Output of a DFT surrogate (not calculations).

When the lithium gadolinium sulfide LiGdS2 (R-3m) is calculated with ML-r²SCAN shifted to the HSE06 gap, the optical anisotropy Δn in the long-wavelength limit is 0.099.

We ran ML-r²SCAN+rVV10 and r²SCAN on W5Ag2Se6S6 (P42/mcm) and found that its mean polar LO phonon energy is 24.7 meV.

When CeO(TeO4) (C2/c) is calculated with ML-r²SCAN shifted to the HSE06 gap, the refractive index extrapolated to infinite wavelength is 2.00.

We ran ML-DFT (r2SCAN) on La3GaFe3BC4 (Pm-3m) and found that its Poisson's ratio ν is 0.274.